Machine-learning estimates (not calculations).

## Sc6Pt3OS2 (C2/m)
ML-r2SCAN results
interband part of Im ε(ω) at a photon energy of 2 eV: 7.4

## Y5Ga (P4/mmm)
ML-r2SCAN results
interband part of Im ε(ω) at a photon energy of 2 eV: 15.4

## Au6Zn5B (Immm)
ML-r2SCAN results
interband part of Im ε(ω) at a photon energy of 2 eV: 17.8

## Y4Ho5Ag (C2/m)
ML-r2SCAN results
interband part of Im ε(ω) at a photon energy of 2 eV: 16.4